Machine-learning estimates, not calculations

ζ-Fe2N-type W$_2$C(101) on a rhombohedral NaTmS$_2$(0001) substrate; surrogate r2SCAN+rVV10 (remark: this method failed a lab check: work of separation); separation work 1.6 J m⁻²
orthorhombic Ti$_3$B$_4$(001) on a TiSi$_2$(010) (Cmcm) substrate; surrogate r2SCAN+rVV10; separation work 3.4 J m⁻²
I4/mmm TiAl3(101) on P-3m1 Zr5Te6(10-10); surrogate r2SCAN+rVV10; separation work 1.9 J m⁻²
cubic Ni$_3$Ge(100) on a cubic PbF$_2$(111) substrate; surrogate r2SCAN+rVV10 (remark: this method failed a lab check: work of separation); separation work 1 J m⁻²
tetragonal HfH$_2$(112) on a cubic V$_3$Sb(100) substrate; surrogate r2SCAN+rVV10; separation work 3.5 J m⁻²
cubic BaSnO$_3$(100) on a spinel ZnCr$_2$O$_4$(100) substrate; surrogate r2SCAN+rVV10; separation work 2 J m⁻²
I4/mmm Ba3In2O6(001) on Pm-3m RbMnF3(100); surrogate r2SCAN+rVV10; separation work 1.8 J m⁻²
orthorhombic PdSi(101) on an orthorhombic Sr$_2$Sn(001) substrate; surrogate r2SCAN+rVV10 (remark: this method failed a lab check: work of separation); separation work 1.7 J m⁻²
F-43m AlP(111)B on R-3m YOF(01-12); surrogate r2SCAN+rVV10; separation work 0.8 J m⁻²